Estimates from a network trained on simulations for known or invented materials (not simulated directly).

When OsAl2(110) [I4/mmm]/Ag3AsSe3(11-20) [R3c] is calculated with ML-r2SCAN+rVV10 with HSE06 band edges, the E_v(OsAl2) - E_v(Ag3AsSe3) is 0.1 eV.

We ran ML-r2SCAN+rVV10 with HSE06 band edges on ZnGeP2(110) [I-42d]/C(110) [Fd-3m] and found that its E_v(ZnGeP2) - E_v(C) is 0.3 eV.

We ran ML-r2SCAN+rVV10 with HSE06 band edges on Pnma YScO3(100) on Fm-3m MgO(100) and found that its E_v(YScO3) - E_v(MgO) is -0.2 eV.

We ran ML-r2SCAN+rVV10 with HSE06 band edges on P-1 Ca2V2O7(101) on R-3 BiI3(0001) and found that its E_v(Ca2V2O7) - E_v(BiI3) is -1.0 eV.

We ran ML-r2SCAN+rVV10 with HSE06 band edges on ZnSe(110) [F-43m]/AgGaSe2(101) [I-42d] and found that its E_v(ZnSe) - E_v(AgGaSe2) is -0.3 eV.

We ran ML-r2SCAN+rVV10 with HSE06 band edges on SrN2O6(100) [Pa-3]/InSe(0001) [P6_3/mmc] and found that its E_v(SrN2O6) - E_v(InSe) is -4.1 eV.

When BaZrN2(001) [P4/nmm]/K3P(10-10) [P6_3/mmc] is calculated with ML-r2SCAN+rVV10 with HSE06 band edges, the E_v(BaZrN2) - E_v(K3P) is -0.2 eV.

When SrIn2O4(001) [Pnma]/SrTiO3(100) [Pm-3m] is calculated with ML-r2SCAN+rVV10 with HSE06 band edges, the E_v(SrIn2O4) - E_v(SrTiO3) is -0.4 eV.

When Ca2SiO4(010) [Pnma]/Ge(110) [Fd-3m] is calculated with ML-r2SCAN+rVV10 with HSE06 band edges, the E_v(Ca2SiO4) - E_v(Ge) is -3.8 eV.

We ran ML-r2SCAN+rVV10 with HSE06 band edges on P21/m V2O5(001) on F-43m InP(111)A, fit 3 and found that its E_v(V2O5) - E_v(InP) is -2.0 eV.

We ran ML-r2SCAN+rVV10 with HSE06 band edges on MgBr2(0001) [P-3m1]/BiO2(11-1) [C2/c] and found that its E_v(MgBr2) - E_v(BiO2) is -1.0 eV.

When F-43m InSb(110) on P42/nmc HfO2(101) is calculated with ML-r2SCAN+rVV10 with HSE06 band edges, the E_v(InSb) - E_v(HfO2) is 3.8 eV.

We ran ML-r2SCAN+rVV10 with HSE06 band edges on LaYO3(110) [Pnma]/HfS2(0001) [P-3m1] and found that its E_v(LaYO3) - E_v(HfS2) is 0.5 eV.

When Pm-3m SrZrO3(100) on Imma SiB3(010), fit 2 is calculated with ML-r2SCAN+rVV10 with HSE06 band edges, the E_v(SrZrO3) - E_v(SiB3) is -2.1 eV.

When P213 ZrOS(110) on Fd-3m Si(100) is calculated with ML-r2SCAN+rVV10 with HSE06 band edges, the E_v(ZrOS) - E_v(Si) is -2.2 eV.

We ran ML-r2SCAN+rVV10 with HSE06 band edges on Er2O2Se(01-11) [P-3m1]/Ga2AsP(112) [P-4m2] [zincblende (110)] (remark: 4f levels left out) and found that its E_v(Er2O2Se) - E_v(Ga2AsP) is -0.7 eV.

We ran ML-r2SCAN+rVV10 with HSE06 band edges on Tm2O2S(0001) [P-3m1]/BaSnO3(100) [Pm-3m] (remark: 4f levels left out) and found that its E_v(Tm2O2S) - E_v(BaSnO3) is 1.4 eV.

When P63mc AlN(10-10) on I4/mmm CaO2(001) is calculated with ML-r2SCAN+rVV10 with HSE06 band edges, the E_v(AlN) - E_v(CaO2) is 0.8 eV.

When SrTa2O6(101) [Pnma]/Sr3V2O8(0001) [R-3m] is calculated with ML-r2SCAN+rVV10 with HSE06 band edges, the E_v(SrTa2O6) - E_v(Sr3V2O8) is 0.3 eV.

We ran ML-r2SCAN+rVV10 with HSE06 band edges on HfSe3(001) [P2_1/m]/PbSe(100) [Fm-3m] and found that its E_v(HfSe3) - E_v(PbSe) is -0.9 eV.

We ran ML-r2SCAN+rVV10 with HSE06 band edges on P42/mnm FeF2(001) on Fd-3m ZnGa2O4(100) and found that its E_v(FeF2) - E_v(ZnGa2O4) is 2.2 eV.

We ran ML-r2SCAN+rVV10 with HSE06 band edges on Fm-3m CeO2(110) on C2/c Y2MoO6(010) and found that its E_v(CeO2) - E_v(Y2MoO6) is -0.4 eV.

We ran ML-r2SCAN+rVV10 with HSE06 band edges on SrS2(112) [I4/mcm]/SnS2(100) [P4_2/mnm] and found that its E_v(SrS2) - E_v(SnS2) is 1.5 eV.

When P63/mmc WSe2(0001) on Immm CsS(011) is calculated with ML-r2SCAN+rVV10 with HSE06 band edges, the E_v(WSe2) - E_v(CsS) is -0.6 eV.

When Ge(100) [Fd-3m]/AlInAs2(001) [P-4m2] [zincblende (100)] is calculated with ML-r2SCAN+rVV10 with HSE06 band edges, the E_v(Ge) - E_v(AlInAs2) is 0.9 eV.

When R-3m RbHoSe2(0001) on P4/nbm BaAl2Te4(100), fit 2 is calculated with ML-r2SCAN+rVV10 with HSE06 band edges (remark: 4f levels left out), the E_v(RbHoSe2) - E_v(BaAl2Te4) is 2.0 eV.

When SnWO4(110) [Pnna]/InTaO4(010) [P2/c] is calculated with ML-r2SCAN+rVV10 with HSE06 band edges, the E_v(SnWO4) - E_v(InTaO4) is 1.9 eV.

We ran ML-r2SCAN+rVV10 with HSE06 band edges on RbAu(110) [Pm-3m]/InSb(100) [F-43m] and found that its E_v(RbAu) - E_v(InSb) is -0.2 eV.

We ran ML-r2SCAN+rVV10 with HSE06 band edges on MgPSe3(0001) [R-3]/MgBr2(0001) [P-3m1] and found that its E_v(MgPSe3) - E_v(MgBr2) is 1.3 eV.

We ran ML-r2SCAN+rVV10 with HSE06 band edges on CdSe(10-10) [P6_3mc]/AlN(10-10) [P6_3mc] and found that its E_v(CdSe) - E_v(AlN) is 1.3 eV.

When NaCl(100) [Fm-3m]/AlGa3N4(010) [Cm] [wurtzite (11-20)] is calculated with ML-r2SCAN+rVV10 with HSE06 band edges, the E_v(NaCl) - E_v(AlGa3N4) is -2.5 eV.

When MoSe2(0001) [P6_3/mmc]/Zn2PN3(100) [Cmc2_1] is calculated with ML-r2SCAN+rVV10 with HSE06 band edges, the E_v(MoSe2) - E_v(Zn2PN3) is 0.4 eV.